Surrogate-model predictions

crystal & method & remark & work of separation W$_{sep}$ [J/m^2] \\
\hline
P6/mmm BaAg5(11-21) on C2/m Nb2Se(100) & ML-estimated r²SCAN+rVV10 & - & 1.41 \\
NiB(010) [Cmcm] on a BaZnO$_{2}$(01-12) [P3$_{1}$21] substrate & ML-estimated r²SCAN+rVV10 & this method failed a lab check: work of separation & 1.18 \\
P63/mcm Ti5Si3(10-10) on Fd-3m C(100) & ML-estimated r²SCAN+rVV10 & this method failed a lab check: work of separation & 4.83 \\
NbN(100) [Fm-3m] on an Ir(100) [Fm-3m] substrate & ML-estimated r²SCAN+rVV10 & - & 4.41 \\
HgIn(10-14) [R-3m] on a TiGe$_{2}$(111) [Fddd] substrate & ML-estimated r²SCAN+rVV10 & - & 1.19 \\
Ru(10-11) [P6$_{3}$/mmc] on a K(110) [Im-3m] substrate & ML-estimated r²SCAN+rVV10 & - & 1.28 \\
Ta(110) on Al-ended AlB2(0001) (aluminium diboride structure) & ML-estimated r²SCAN+rVV10 & this method has passed no lab check, and failed one on pairs that react & 4.55 \\
Ir(110) [Fm-3m] on a Ru(10-10) [P6$_{3}$/mmc] substrate & ML-estimated r²SCAN+rVV10 & - & 5.45 \\
ThN(100) [Fm-3m] on a GaAs(100) [F-43m] substrate & ML-estimated r²SCAN+rVV10 & this method failed a lab check: work of separation & 1.83 \\
C2/m Nb2Se(100) on Fm-3m Ac(111) & ML-estimated r²SCAN+rVV10 & - & 1.88 \\
I4/mmm Sr3Ti2O7(001) on Pnma InSbS3(001) & ML-estimated r²SCAN+rVV10 & - & 0.43 \\
Im-3m Na(110) on Fd-3m LaPt2(111) & ML-estimated r²SCAN+rVV10 & - & 1.24 \\
FeNi(001) [P4/mmm] on a TiSi$_{2}$(111) [Fddd] substrate & ML-estimated r²SCAN+rVV10 & - & 3.29 \\
P63/mmc NbSe2(0001) on Pm-3n Nb3Ge(100) & ML-estimated r²SCAN+rVV10 & - & 2.22 \\
Mg-terminated MgB$_{2}$(0001) with a Ni(001) overlayer & ML-estimated r²SCAN+rVV10 & this method has passed no lab check, and failed one on pairs that react & 3.54 \\
PbBr$_{2}$(100) [Pnma] on a SiO$_{2}$(001) [P4$_{1}$2$_{1}$2] substrate & ML-estimated r²SCAN+rVV10 & - & 1.65 \\
LiGa(111) [Fd-3m] on a Ba$_{3}$P$_{2}$O$_{8}$(0001) [R-3m] substrate & ML-estimated r²SCAN+rVV10 & this method failed a lab check: work of separation & 0.62 \\
LaGa$_{2}$(10-11) [P6/mmm] on an AlInAs$_{2}$(112) [P-4m2] [zincblende (110)] substrate & ML-estimated r²SCAN+rVV10 & this method failed a lab check: work of separation & 1.36 \\
I4/mmm NbGa3(001) on Fm-3m Co(100) & ML-estimated r²SCAN+rVV10 & - & 3.56 \\
WS$_{2}$(0001) [P6$_{3}$/mmc] on a MgB$_{4}$(001) [Pnma] substrate & ML-estimated r²SCAN+rVV10 & - & 0.59 \\
Ni(110) [Fm-3m] on a Bi$_{2}$O$_{2}$Te(103) [I4/mmm] substrate & ML-estimated r²SCAN+rVV10 & this method failed a lab check: work of separation & 2 \\
Fm-3m YH2(110) on P4/mbm Nb3B2(110) & ML-estimated r²SCAN+rVV10 & - & 2.49 \\
CaF$_{2}$(110) with a Ce(001) overlayer & ML-estimated r²SCAN+rVV10 & this method failed a lab check: a work of adhesion's change between two substrates & 0.81 \\
Nb$_{2}$Se$_{3}$(10-1) [P2$_{1}$/m] on a Nb$_{3}$B$_{2}$(100) [P4/mbm] substrate & ML-estimated r²SCAN+rVV10 & - & 1.98 \\
PtTe(0001) [R-3m] on an InGaO$_{3}$(0001) [P6$_{3}$/mmc] substrate & ML-estimated r²SCAN+rVV10 & this method failed a lab check: work of separation & 0.36 \\
BaZnOS(010) [Cmcm] on a MgSiAs$_{2}$(101) [I-42d] substrate & ML-estimated r²SCAN+rVV10 & - & 0.67 \\
Mo-terminated SrMoO$_{3}$(001) with an Ag(001) overlayer & ML-estimated r²SCAN+rVV10 & this method has passed no lab check, and failed one on pairs that react & 1.27 \\
Pm-3n Mo3Ga(110) on R-3m RbTmS2(0001) & ML-estimated r²SCAN+rVV10 & this method failed a lab check: work of separation & 0.5 \\
YGe$_{3}$(010) [Cmcm] on an Ir$_{2}$P(110) [Fm-3m] substrate & ML-estimated r²SCAN+rVV10 & - & 3.52 \\
RuO$_{2}$(101) [P4$_{2}$/mnm] on a Sr(10-11) [P6$_{3}$/mmc] substrate & ML-estimated r²SCAN+rVV10 & - & 2.9 \\
ZrTe$_{5}$(010) [Cmcm] on a GaAs(111)A [F-43m] substrate & ML-estimated r²SCAN+rVV10 & this method failed a lab check: work of separation & 0.5 \\
Ti$_{2}$N(101) with a Hf(0001) overlayer & ML-estimated r²SCAN+rVV10 & this method has passed no lab check, and failed one on pairs that react & 3.8 \\